Machine-learning estimates, not calculations

Q: What does estimated r2SCAN+rVV10 give for Fm-3m Ir2P(100) on I4/mcm Ta2B(001)?
A: The work of separation is 7.14 J/m².

Q: What does estimated r2SCAN+rVV10 give for cubic PtAl(110) grown on orthorhombic ZnAs(100) (remark: this method failed a lab check: work of separation)?
A: The work of separation is 1.82 J/m².

Task: estimate the estimated r2SCAN+rVV10 result for hexagonal V2AlC(0001) grown on quartz-type AlAsO4(01-12) (remark: this method failed a lab check: work of separation).
Answer: work of separation 3.58 J/m²

Q: What does estimated r2SCAN+rVV10 give for Pa-3 PdSb2(110) on Fm-3m CoSi2(110)?
A: The work of separation is 2.45 J/m².

Task: estimate the estimated r2SCAN+rVV10 result for face-centered cubic Au(110) grown on monoclinic Ni3Sn4(20-1).
Answer: work of separation 2.21 J/m²

Task: estimate the estimated r2SCAN+rVV10 result for tetragonal FePt(100) grown on monoclinic TiO(20-1).
Answer: work of separation 3.35 J/m²

Q: What does estimated r2SCAN+rVV10 give for orthorhombic SrH2(100) grown on polar orthorhombic ZrO2(110)?
A: The work of separation is 1.73 J/m².

Q: What does estimated r2SCAN+rVV10 give for tetragonal NbP(001) grown on trigonal SiO2(10-11) (remark: this method failed a lab check: work of separation)?
A: The work of separation is 3.2 J/m².

Q: What does estimated r2SCAN+rVV10 give for Pm-3m LaAlO3(110) on P-43m Cu3VS4(110)?
A: The work of separation is 1 J/m².

Q: What does estimated r2SCAN+rVV10 give for Pnnm PtGe2(010) on Pm-3m KMgH3(100) (remark: this method failed a lab check: work of separation)?
A: The work of separation is 0.89 J/m².

Q: What does estimated r2SCAN+rVV10 give for tetragonal BaCu2O2(001) grown on orthorhombic Ag2O3(010)?
A: The work of separation is 2.55 J/m².

Task: estimate the estimated r2SCAN+rVV10 result for CsCl-type VTc(110) grown on orthorhombic CaTi2O4(021).
Answer: work of separation 3.65 J/m²

Q: What does estimated r2SCAN+rVV10 give for tetragonal TiGa3(001) grown on tetragonal CoSn2(110)?
A: The work of separation is 2.05 J/m².

Q: What does estimated r2SCAN+rVV10 give for cubic ScAl3(110) grown on pyrite CuS2(110)?
A: The work of separation is 3.56 J/m².

Task: estimate the estimated r2SCAN+rVV10 result for monoclinic TaSe3(10-1) grown on tetragonal TaAs(101).
Answer: work of separation 1.47 J/m²

Q: What does estimated r2SCAN+rVV10 give for hexagonal Pd2Ge(11-21) grown on B2 YbIn(110)?
A: The work of separation is 2.44 J/m².

Q: What does estimated r2SCAN+rVV10 give for cubic LaZn(110) grown on orthorhombic Ir2Si(010)?
A: The work of separation is 3.56 J/m².

Task: estimate the estimated r2SCAN+rVV10 result for body-centered cubic Ta(100) grown on tetragonal Ca4Sb2O(001) (remark: this method failed a lab check: work of separation).
Answer: work of separation 1.6 J/m²

Task: estimate the estimated r2SCAN+rVV10 result for P6/mmm AlB2(0001) on P-3m1 TiSe2(0001).
Answer: work of separation 0.83 J/m²

Task: estimate the estimated r2SCAN+rVV10 result for cubic CoAl(100) grown on orthorhombic FeAl6(001).
Answer: work of separation 5.8 J/m²

Task: estimate the estimated r2SCAN+rVV10 result for cubic Mo3Si(100) grown on hexagonal Pt2Ge(10-11).
Answer: work of separation 4.18 J/m²

Task: estimate the estimated r2SCAN+rVV10 result for Rh(111) on ReB2(10−10) (rhenium diboride structure) (remark: this method has passed no lab check, and failed one on pairs that react).
Answer: work of separation 5.2 J/m²

Q: What does estimated r2SCAN+rVV10 give for trirutile ZnSb2O6(100) grown on tetragonal PrOCl(001)?
A: The work of separation is 0.64 J/m².

Q: What does estimated r2SCAN+rVV10 give for cubic HfRu(100) grown on tetragonal BaTiO3(110) (remark: this method failed a lab check: work of separation)?
A: The work of separation is 2.53 J/m².

Task: estimate the estimated r2SCAN+rVV10 result for CuZn(110) on SrO(001) (rock salt structure) (remark: this method failed a lab check: a work of adhesion's change between two substrates).
Answer: work of separation 0.9 J/m²

Q: What does estimated r2SCAN+rVV10 give for cubic FeNi3(111) grown on hexagonal Ta5N6(0001)?
A: The work of separation is 3.02 J/m².

Task: estimate the estimated r2SCAN+rVV10 result for A15 W(100) grown on hexagonal ScB2(11-20).
Answer: work of separation 4.78 J/m²

Q: What does estimated r2SCAN+rVV10 give for L12 NbRh3(110) grown on rhombohedral NaHF2(11-20) (remark: this method failed a lab check: work of separation)?
A: The work of separation is 0.89 J/m².

Q: What does estimated r2SCAN+rVV10 give for orthorhombic PdSi(011) grown on cubic AgBr(111) (remark: this method failed a lab check: work of separation)?
A: The work of separation is 0.96 J/m².

Q: What does estimated r2SCAN+rVV10 give for Cu3Au-type VIr3(110) grown on C49 HfGe2(021)?
A: The work of separation is 3.97 J/m².

Task: estimate the estimated r2SCAN+rVV10 result for CrSi2-type NbGe2(10-10) grown on trigonal GeO2(10-11) (remark: this method failed a lab check: work of separation).
Answer: work of separation 2.41 J/m²

Q: What does estimated r2SCAN+rVV10 give for cubic NbC(100) grown on cubic La2O3(110) (remark: this method failed a lab check: work of separation)?
A: The work of separation is 1.08 J/m².